Estimated by a model fitted to DFT

Compound & Symmetry & Case & Theory & Remark & Result \\
\hline
hafnon, HfSiO4 & - & In on Hf's site next to La on Hf's site & ML-HSE06 & shallow levels aren't counted & 0/-1 ionization level above the VBM 0.67 eV \\
α-Al2O3 & - & complex of one P atom in place of a host O atom and a single Co interstitial at nearest-neighbour separation & ML-estimated HSE06 & - & charge-neutral pair binding energy 4.22 eV \\
CuAu-type InGaAs2 & - & nearest-neighbour configuration of the S-on-As substitution and Hf occupying one In site, an ordered alloy & ML-HSE06 & - & reaction energy gain for Hf_In(+1) + S_As(+1) → Hf_In–S_As(+2) -0.4 eV \\
α-quartz SiO2 & P3221 & Fe substituting for Si with an interstitial Cu atom as its nearest neighbour & ML-estimated HSE06 & shallow levels aren't counted & +1/0 thermodynamic level (from VBM) 2.66 eV \\
wurtzite AlN & - & 1NN complex of Y substituting for Al with the As_N substitutional defect & ML-estimated HSE06 & shallow levels aren't counted & +2/+1 level below the conduction band minimum 4.58 eV \\
β-Si3N4 & - & O_N-Li_i pair & ML-predicted HSE06 & shallow levels aren't counted & energy of the +2/0 transition above the valence band top 2.75 eV \\
4H-SiC & - & Ge on the Si sublattice and an extra Ni atom between lattice sites on neighbouring sites & ML-estimated HSE06 & - & pair binding energy at total charge +1 0.02 eV \\
baddeleyite-type HfO2 & - & Al_Hf-Si_O pair & surrogate HSE06 & shallow levels aren't counted & transition level above valence band (+5/+3) 2.08 eV \\